Formula, Space group, Theory, Interband ε2 (2 eV)
Sr₂CaZn₃Bi₄, P4̄m2, ML-r²SCAN+rVV10, 17.5
Y₂NiRu, Amm2, ML-r2SCAN, 23.2
GaAg₄, I4/m, ML-r2SCAN, 10.3
La7Ti5Al3Zn8Ga42, P63/mmc, ML-r2SCAN, 31.6
TaTiCu8Pt5, P21/m, ML-r2SCAN, 29.9
La4VZnRu6, R-3m, ML-r2SCAN, 27.6
ScB₁₂, Fm3̄m, ML-r2SCAN, 5.38
TiCuGeAu, Pmmm, ML-r2SCAN, 18.5
SrY₃S₄, Cmmm, ML-r²SCAN+rVV10, 1.09
LiCdZn₂F₈, C2/m, ML-r2SCAN, 0.571
Bi₃Te₂S₂, C2/m, ML-r2SCAN, 17.2
CaZrMn9Al4Ni6, F-43m, ML-r2SCAN, 22.3
TaV₅Mo₄, P4/mmm, ML-r2SCAN, 27.1
LaNiIn, P-62m, ML-r2SCAN, 22.9
Lu3Ni6Li2, Im-3m, ML-r2SCAN, 23.9
CaMgB, P6̄2m, ML-r2SCAN, 9.1